# ML-estimated tensile modulus of Sn4Ir3: 152 GPa